To the reader: each result here is what a machine-learned model estimates the named functional would give, not a calculation or measurement. Some random noise has been added.

The segregation energy (best interface site versus semiconductor bulk, negative values favour pile-up) for a substitutional Al atom in the interfacial region of K/Si(111) (remark: an idealized interface), according to ML-predicted r2SCAN, is -0.7 eV.
The binding energy (drop in energy from two distant neutral defects to one neutral pair) that ML-predicted HSE06 assigns to an empty O lattice site as a nearest neighbour of a single C interstitial in wurtzite BeO is 5.5 eV.
Evaluating the binding energy (separated minus paired, all defects neutral) for the first-neighbour pair formed by one Cu atom in place of a host Ge atom and interstitial Zr in Ge with ML-predicted HSE06 gives about 2.25 eV.
ML-predicted HSE06 | the nearest-neighbour configuration of a single Al interstitial and Li substituting for Mo in MoS2 (P63/mmc) (remark: all defects neutral) | binding energy | about 2.5 eV
Method: ML-predicted r2SCAN; property: energy of segregation (dopant at the optimal interface site minus dopant in the semiconductor); structure: Sn occupying one Ge site at the Ge(001) face beneath a layer of Ti2Cu3 (remark: an idealized interface); value: about -0.2 eV.
For the defect-pair binding energy for the nearest-neighbour pair of the Ca_Ti substitutional defect and a single Al interstitial in rutile TiO2 (remark: all defects neutral), the ML-predicted HSE06 value is 4.4 eV.
Going by ML-predicted r2SCAN, the solute segregation energy (energy with the dopant at its preferred interface site less that with it in the semiconductor) for an interface between Yb and Si(110) containing the Al-on-Si substitution (remark: an idealized interface) should be about -1.2 eV.
With ML-predicted r2SCAN, the bulk-to-interface segregation energy for an interstitial vanadium atom at the plane of contact between ZrGe2 and SiGe(001) (remark: an idealized interface) is about -2.29 eV.
The ML-predicted r2SCAN data give the segregation energy (final minus initial energy as the dopant leaves the semiconductor interior for the best interface site) for a single Te atom replacing Si at the W/SiGe(001) interface (remark: an idealized interface) as -1.6 eV.
For an added Cr atom on top of the layer next to Bi occupying one Se site in monolayer MoSe2, we find the ML-predicted HSE06 binding energy (cost of moving the two defects far apart, all species neutral) to be 0.68 eV.
The predicted complex binding energy (sum of the two neutral formation energies minus that of the neutral pair) for a pair of adjacent defects in monolayer MoTe2 comprising a single Al adatom and Se at a site normally held by Mo, using ML-predicted HSE06, is 2.4 eV.
For the neutral-pair binding energy for the nearest-neighbour pair of the Cl-on-As substitution and the Nb-on-Ga substitution in zinc-blende GaAs, the ML-predicted HSE06 value is about 0.5 eV.
Modelling Se substituting for Si at the interface of Si(110) with an overlayer of Lu (hcp) (remark: an idealized interface) with ML-predicted r2SCAN, one finds that the segregation energy (best interface site versus semiconductor bulk, negative values favour pile-up) is about -3.1 eV.
For a complex of substitutional Na on the Si site and Sc at a site normally held by Si at nearest-neighbour separation in Si (remark: all defects neutral), the ML-predicted HSE06 pair binding energy is about 2.7 eV.
Checked the ML-predicted HSE06 total association energy (energy released when the vacancy and all dopants come together, all species neutral) for the Zn2P2V complex in Ge and got 4.6 eV.
For reference, the ML-predicted r2SCAN interface segregation energy for interstitial W at the Ge(001) face beneath a layer of CaSi (remark: an idealized interface) is -2.11 eV.
Entry for the V_Se defect adjacent to one Ti atom in place of a host W atom in bulk 2H-WSe2: ML-predicted HSE06 binding energy (neutral pair relative to its separate neutral parts, positive if bound) = about 0.28 eV.
Estimated neutral-pair binding energy for a vacancy left by a missing O atom directly beside the Si_Ga substitutional defect in crystalline InGaZnO4, with Ga and Zn ordered in rows (ML-predicted HSE06): about -0.2 eV.
